Estimates from a network trained on simulations (not simulated directly)

According to ML-r²SCAN+U and HSE06, V3MgO7 (Cm, #8) has a high-frequency dielectric constant of 4.20.
At the ML-r²SCAN and r²SCAN+rVV10 level, S6H12Cl2GeSe2 (Cmc21) shows a high-frequency dielectric constant of 3.56.
According to ML-r²SCAN+U and HSE06, TiCrO3 (P1, #1) has a high-frequency dielectric constant of 5.82.
At the ML-r²SCAN and r²SCAN+rVV10 level, HGaS2 (P4_2/m, #84) shows a high-frequency dielectric constant of 4.16.
At the ML-DFT-HSE06 level, InScYSe3 (Cmcm, #63) shows a high-frequency dielectric constant of 8.6.
According to ML-DFT-r2SCAN, Sr3WO6 (C2/m) has a high-frequency dielectric constant of 3.92.
At the ML-DFT-HSE06 level, SnPtO4 (I4_1md, #109) shows a high-frequency dielectric constant of 5.50.
According to ML-r²SCAN and r²SCAN+rVV10, BaSnSb2S6 (P-1) has a high-frequency dielectric constant of 6.94.
At the ML-DFT-r2SCAN level, Na3KSiO4 (I4/m, #87) shows an optical dielectric constant calculated with r2SCAN of 2.43.
At the ML-HSE06, on the structure from r²SCAN+rVV10 level, GeO4Se (P2_12_12_1, #19) shows an optical dielectric constant ε∞ calculated with HSE06 of 3.22.
At the ML-r²SCAN and r²SCAN+rVV10 level, C4H7TlO6 (P-43m) shows a high-frequency dielectric constant of 2.63.
At the ML-DFT-HSE06 level, Sn2Ag2KSb2As (P1, #1) shows a high-frequency dielectric constant of 15.3.
At the ML-DFT-HSE06 level, Al2SmLaB2S9 (P-1, #2) shows a high-frequency dielectric constant of 5.45.
According to ML-r²SCAN and r²SCAN+rVV10, ThAsI (P4/nmm) has a high-frequency dielectric constant of 8.7.
According to ML-r²SCAN and r²SCAN+rVV10, SiS (Cm) has a high-frequency dielectric constant of 6.45.
At the ML-DFT-HSE06 level, Sc12Zr2La3KN18 (Pmc2_1, #26) shows a high-frequency dielectric constant of 7.39.
At the ML-DFT-HSE06 level, La3TeO6Cl3 (P6_3/m, #176) shows a high-frequency dielectric constant of 3.85.
According to ML-DFT-HSE06, InCdPSe (C2/c, #15) has a high-frequency dielectric constant of 7.63.
At the ML-DFT-r2SCAN level, Rb4Ge3SiTe6 (P2_1, #4) shows an optical dielectric constant calculated with r2SCAN of 5.74.
According to ML-DFT-r2SCAN, CdSrBaO3 (Imma, #74) has an optical dielectric constant calculated with r2SCAN of 4.16.
At the ML-r²SCAN and r²SCAN+rVV10 level, YbI2 (Pbca, #61) shows a high-frequency dielectric constant of 4.53.
According to ML-DFT-HSE06, CoMn2Fe3(PO4)6 (P1) has a high-frequency dielectric constant of 3.88.
According to ML-r²SCAN and HSE06, PtCuSr3O6 (C2/c, #15) has a high-frequency dielectric constant of 4.18.
At the ML-DFT-r2SCAN level, Ga2MnSe3S (P1, #1) shows an optical dielectric constant calculated with r2SCAN of 6.20.